| crystal | space group | system | method | γ_surf [J m⁻²] |
|---|---|---|---|---|
| AgRbC2 | P4/mmm | (311) slab | ML-r2SCAN | 0.2 |
| La4Ca2Ba3Ge12 | Immm | (001) slab | ML-r2SCAN | 0.5 |